At the ML-r²SCAN level, amorphous Si0.59Y0.29Al0.12OxNy (N/(N+O) = 0.07) (remark: a learned potential made the glass) shows a predicted bandgap energy with band tails included of 4.15 eV. At the ML-r2SCAN+U level, Ca4Cr4O11 [P21] shows an electron effective mass of 15.5 m0. According to ML-r2SCAN+D3, amorphous Ge17Se61Te22 (remark: a learned potential made the glass) has a formation energy of -0.05 eV per atom. At the ML-r²SCAN level, FeCoNi3Rh [P-4m2] shows an E_f of -0.05 eV per atom.